Q: What does ML-r2SCAN give for CuCoOSe [P21/m, monoclinic]?
A: The Drude plasma energy ħΩ_p is 1.8 eV.

Task: estimate the ML-r2SCAN result for Mg4Al2W3S3O25 [Pmn21, orthorhombic] (remark: without LO-TO splitting).
Answer: highest phonon wavenumber at q = 0 (without LO–TO splitting) 1209 1/cm

Q: What does ML-r2SCAN+rVV10 give for F-43m SiC(110) on P3121 BaZnO2(10-12), fit 2 (remark: this method failed a lab check)?
A: The work of separation W_sep is 2.6 J/m^2.

Task: estimate the ML-HSE06 result for a (131) slab of SrLu(SO4)2 [C2/m, monoclinic] (from the bulk band edges).
Answer: valence band maximum below the vacuum level 6.5 eV

Q: What does ML-r2SCAN give for a (001) slab of Ca2Ta2Si3SnO15 [Immm, orthorhombic]?
A: The valence band maximum below the vacuum level is 6.9 eV.

Q: What does ML-r2SCAN give for ZnInAlF6 [P312] (remark: without LO-TO splitting)?
A: The highest phonon wavenumber at q = 0 (without LO–TO splitting) is 560 1/cm.

Task: estimate the ML-r2SCAN result for AuPb2 deposited on Si(001).
Answer: interface energy per unit area 0.7 J/m^2

Task: estimate the ML-HSE06 result for amorphous Ga0.22Te0.35Se0.1S0.33 (remark: a learned potential made the glass).
Answer: predicted bandgap without tail states 1.5 eV

Q: What does ML-r2SCAN give for a (110) slab of LaGaF6 [Fm-3m, cubic]?
A: The surface energy is 0.6 J/m^2.

Task: estimate the ML-r2SCAN+rVV10 with HSE06 band edges result for Fm-3m NbN(100) on P63/mmc CuScO2(10-10) (remark: this method failed a lab check).
Answer: E_c − E_F at the interface 1.4 eV

Task: estimate the ML-r2SCAN+rVV10 with HSE06 band edges result for the Cu(111)/BaSO4(001) interface.
Answer: E_c − E_F at the interface 4.2 eV

Q: What does ML-r2SCAN with HSE06's shift give for amorphous Ta0.81Ge0.19O2.41 (remark: a learned potential made the glass; this method failed a lab check)?
A: The predicted Tauc gap is 4.8 eV.

Q: What does ML-r2SCAN give for PdCu deposited on AlGaN2(10-10)?
A: The interface energy per unit area is 1.8 J/m^2.

Task: estimate the ML-HSE06 result for B vacancy in LiPbB5O9 [P21/c] (remark: further charges may be stable).
Answer: acceptor level (-/0) above E_v 2.2 eV

Task: estimate the ML-r2SCAN+rVV10 with HSE06 band edges result for a C2/c BiO2(100)/I-42d AgGaTe2(101) heterostructure.
Answer: valence-band offset (BiO2 minus AgGaTe2) -1.6 eV

Task: estimate the ML-r2SCAN result for K8Dy12Cu16Au27S6 [Cmce].
Answer: incompressibility 62 GPa

Q: What does ML-HSE06 with spin-orbit coupling where it matters, averaged at 300 K, over all directions give for OsSbSe [P21]?
A: The ⟨m_h*⟩ (HSE06) is 1.1 m_0.

Task: estimate the ML-HSE06 + SOC result for the junction between GaSb and In0.9375Ga0.0625As0.3125P0.6875 grown on InP(001) (remark: this method failed a lab check).
Answer: valence-band offset (GaSb minus In0.9375Ga0.0625As0.3125P0.6875) 1.1 eV

Task: estimate the ML-r2SCAN result for a (131) slab of ZrFe2GeC [Cmcm, orthorhombic].
Answer: meta-GGA (r2SCAN) adsorption energy for *F -1.8 eV

Q: What does ML-r2SCAN give for Hf3ZrC3O [I4132]?
A: The formation energy per atom is -1.6 eV atom⁻¹.

Task: estimate the ML-r2SCAN+rVV10 result for amorphous Sb0.43Te0.48S0.09 (remark: a learned potential made the glass).
Answer: Young's modulus (Y) 21 GPa

Q: What does ML-r2SCAN+rVV10 give for P63/mmc LaSeF(10-10) on Fddd BaAu2P4(001) (remark: this method failed a lab check)?
A: The work of separation W_sep is 0.5 J/m^2.

Q: What does ML-HSE06 + SOC give for the junction between ZnCdSe (37.5% Zn) and AlAsSb (37.5% Sb) grown on In0.9375Ga0.0625P(001) (remark: this method failed a lab check)?
A: The valence-band offset (Zn0.375Cd0.625Se minus AlAs0.625Sb0.375) is -0.9 eV.

Q: What does ML-DD-RSH-CAM give for Fe substituting for Zn (FeZn) in ZnAlSbTe [R3m, rhombohedral] (remark: further charges may be stable)?
A: The acceptor level (-/0) above E_v is 1.6 eV.